Values estimated by a neural network for known or invented materials (not simulated directly).

When trigonal Ba5Ge2P3Pd5 (space group P-3m1) is calculated with ML-DFT-r2SCAN, the vibrational contribution to the free energy at 200 K is -11 meV/atom.

When orthorhombic VCrTe6 (space group Ama2) is calculated with ML-r²SCAN+rVV10, the vibrational contribution to the free energy at 200 K is -10 meV/atom.